# Neural-network predictions for materials that may not exist (not simulated directly)

With ML-DD-r2SCANH with spin-orbit coupling, we obtain for InSb(I₂O₇)₂ (P6₃/m) a difference between the lowest direct and fundamental band gaps (E_dir − E_g) in DD-r2SCANH of 0.061 eV.
With ML-DD-r2SCANH with spin-orbit coupling, we obtain for K₂Cd₃H₈ (I4/m) a difference between the lowest direct and fundamental band gaps (E_dir − E_g) in DD-r2SCANH of 0.220 eV.
With ML-DD-r2SCANH with spin-orbit coupling, we obtain for MgAl₂GeN₄ (Pmn2₁) a difference between the lowest direct and fundamental band gaps (E_dir − E_g) in DD-r2SCANH of 0.002 eV.
With ML-DD-r2SCANH with spin-orbit coupling, we obtain for BaSeS3 (Pnma) a difference between the lowest direct and fundamental band gaps (E_dir − E_g) in DD-r2SCANH of 0.055 eV.
Calculations on Al2WO6 (P-31m) with ML-DD-r2SCANH with spin-orbit coupling yield a difference between the lowest direct and fundamental band gaps (E_dir − E_g) in DD-r2SCANH of 0.258 eV.
With ML-DD-r2SCANH with spin-orbit coupling, we obtain for ordered ZnTe₀.₂S₀.₈ (I4̄) a difference between the lowest direct and fundamental band gaps (E_dir − E_g) in DD-r2SCANH of 0.001 eV.
Calculations on Ag₂BeSiSe₄ (I4̄) with ML-DD-r2SCANH with spin-orbit coupling yield a difference between the lowest direct and fundamental band gaps (E_dir − E_g) in DD-r2SCANH of 0.013 eV.
With ML-DD-r2SCANH with spin-orbit coupling, we obtain for Ag2InAlSe4 (I-4) a difference between the lowest direct and fundamental band gaps (E_dir − E_g) in DD-r2SCANH of 0.001 eV.
Calculations on SrNdRhPbI₇ (C2/m) with ML-DD-r2SCANH (remark: 4f levels left out) yield a difference between the lowest direct and fundamental band gaps (E_dir − E_g) in DD-r2SCANH of 0.043 eV.
Calculations on BeInSbTe (R3m) with ML-DD-r2SCANH with spin-orbit coupling yield a difference between the lowest direct and fundamental band gaps (E_dir − E_g) in DD-r2SCANH of 0.069 eV.
Calculations on BiMgScO₄ (P4/nnc) with ML-DD-r2SCANH with spin-orbit coupling yield a difference between the lowest direct and fundamental band gaps (E_dir − E_g) in DD-r2SCANH of 0.217 eV.
With ML-DD-r2SCANH with spin-orbit coupling, we obtain for Cs₂BaCeSe₄ (P2/m) a difference between the lowest direct and fundamental band gaps (E_dir − E_g) in DD-r2SCANH of 0.100 eV.
Calculations on Cu₂PtGeS₄ (Pc) with ML-DD-r2SCANH with spin-orbit coupling yield a difference between the lowest direct and fundamental band gaps (E_dir − E_g) in DD-r2SCANH of 0.064 eV.
Calculations on ordered Cs₀.₂₅Na₀.₇₅Li₃HfO₄ (I4/m) with ML-DD-r2SCANH with spin-orbit coupling yield a difference between the lowest direct and fundamental band gaps (E_dir − E_g) in DD-r2SCANH of 0.077 eV.
Calculations on SiPt2O6 (P-31m) with ML-DD-r2SCANH with spin-orbit coupling yield a difference between the lowest direct and fundamental band gaps (E_dir − E_g) in DD-r2SCANH of 0.084 eV.
Calculations on MgTiPa₂O₈ (Immm) with ML-DD-r2SCANH with spin-orbit coupling yield a difference between the lowest direct and fundamental band gaps (E_dir − E_g) in DD-r2SCANH of 0.044 eV.
With ML-DD-r2SCANH with spin-orbit coupling, we obtain for Mg2ThSiN4 (P3121) a difference between the lowest direct and fundamental band gaps (E_dir − E_g) in DD-r2SCANH of 0.094 eV.
With ML-DD-r2SCANH with spin-orbit coupling, we obtain for SmGeO2(AsO4) (P21/m) (remark: 4f levels left out) a difference between the lowest direct and fundamental band gaps (E_dir − E_g) in DD-r2SCANH of 0.029 eV.
Calculations on CuNi₂PN₄ (Pmn2₁) with ML-DD-r2SCANH with spin-orbit coupling yield a difference between the lowest direct and fundamental band gaps (E_dir − E_g) in DD-r2SCANH of 0.163 eV.
Calculations on V₅Ge₃RuPb₄O₁₈ (Pnnn) with ML-DD-r2SCANH with spin-orbit coupling yield a difference between the lowest direct and fundamental band gaps (E_dir − E_g) in DD-r2SCANH of 0.041 eV.
Calculations on As₂SeO₆ (P2₁2₁2) with ML-DD-r2SCANH with spin-orbit coupling yield a difference between the lowest direct and fundamental band gaps (E_dir − E_g) in DD-r2SCANH of 0.096 eV.
With ML-DD-r2SCANH with spin-orbit coupling, we obtain for TaVPS₁₀ (P2₁2₁2) a difference between the lowest direct and fundamental band gaps (E_dir − E_g) in DD-r2SCANH of 0.038 eV.
Calculations on Pr3MoO7 (P212121) with ML-DD-r2SCANH with spin-orbit coupling (remark: 4f levels left out) yield a difference between the lowest direct and fundamental band gaps (E_dir − E_g) in DD-r2SCANH of 0.047 eV.
With ML-DD-r2SCANH with spin-orbit coupling, we obtain for Ga2FeNi6Os3 (C2) a difference between the lowest direct and fundamental band gaps (E_dir − E_g) in DD-r2SCANH of 0.102 eV.
With ML-DD-r2SCANH with spin-orbit coupling, we obtain for Ca2Ge3S8 (R-3m) a difference between the lowest direct and fundamental band gaps (E_dir − E_g) in DD-r2SCANH of 0.135 eV.
With ML-DD-r2SCANH with spin-orbit coupling, we obtain for AsO(PO₄) (C2/c) a difference between the lowest direct and fundamental band gaps (E_dir − E_g) in DD-r2SCANH of 0.024 eV.
Calculations on Zr₄O₁₁H₆ (C2) with ML-DD-r2SCANH with spin-orbit coupling yield a difference between the lowest direct and fundamental band gaps (E_dir − E_g) in DD-r2SCANH of 0.030 eV.
Calculations on ErHP₄O₁₂ (P2₁/c) with ML-DD-r2SCANH with spin-orbit coupling (remark: 4f levels left out) yield a difference between the lowest direct and fundamental band gaps (E_dir − E_g) in DD-r2SCANH of 0.023 eV.
Calculations on CaTeS3 (Pnma) with ML-DD-r2SCANH with spin-orbit coupling yield a difference between the lowest direct and fundamental band gaps (E_dir − E_g) in DD-r2SCANH of 0.042 eV.
Calculations on YTa(VO4)2(SO4) (Cc) with ML-DD-r2SCANH with spin-orbit coupling yield a difference between the lowest direct and fundamental band gaps (E_dir − E_g) in DD-r2SCANH of 0.025 eV.
With ML-DD-r2SCANH with spin-orbit coupling, we obtain for UPdNb₂O₁₀ (Fddd) a difference between the lowest direct and fundamental band gaps (E_dir − E_g) in DD-r2SCANH of 0.021 eV.
Calculations on CuAl₂PC₄ (Pmn2₁) with ML-DD-r2SCANH with spin-orbit coupling yield a difference between the lowest direct and fundamental band gaps (E_dir − E_g) in DD-r2SCANH of 0.276 eV.